According to ML-r2SCAN0, Sr35MgO36 (P3m1) has a static dielectric constant of 13.1.

At the ML-r2SCAN level, a Pd3Sn/H-terminated diamond (111) Schottky junction shows an interface energy per unit area of 0.10 J m-2.

According to ML-r2SCAN, VTcMn4 (C2) has a ħω_p of 1.74 eV.

At the ML-r2SCAN+rVV10 level, AgIrSb2 (P-3m1, No. 164) shows a bulk modulus of 114 GPa.

At the ML-r2SCAN level, BF4K7S12Sc6 (R3m, No. 160) shows a bulk modulus of 48.6 GPa.

According to ML-HSE06 + SOC, the InxAl1−xAs (x = 0.375)–InxAl1−xAs (x = 0.5) heterointerface on a (001) InSb substrate (remark: this method failed a lab check) has a valence band step from the second layer to the first layer of 0.01 eV.

At the ML-r2SCAN+rVV10 level, the BrCa4PSe2(111) surface (P2/m, No. 10) shows an ionization potential of 4.26 eV.

According to ML-r2SCAN, AgMg4Pd5 (P4/mmm, No. 123) has a bulk modulus of 111 GPa.

At the ML-r2SCAN+rVV10 level, Cu2SiTe3AsSe2S2 (P1) (temperature: 300) shows a r2SCAN-BTE orientationally averaged lattice thermal conductivity at 300 K in the isotopically pure limit of 1.29 W/(m·K).

At the ML-r2SCAN+rVV10 level, monolayer h-BN on Sc(0001) shows an unrelaxed interfacial cleavage energy of 1.52 J m-2.

According to ML-r2SCAN+rVV10 with HSE06 band edges, Pt3Sn (111) bonded to antifluorite-type Li2O (110) has an n-type barrier height of 4.00 eV.

At the ML-r2SCAN+rVV10 with HSE06 band edges level, Pd on Ga's site in Sr2GaSiAs (P21/m) (in the growth that favours it most) (remark: further charges may be stable) shows a formation energy with the Fermi level at midgap of 1.50 eV.